Machine-learning estimates, not calculations

HfO2 (Pca21), La-on-Hf substitution next to an interstitial O atom by ML-predicted HSE06 => binding energy (positive if they attract) (La_Hf(-1) + O_i(0) → La_Hf–O_i(-1)) 0.5 eV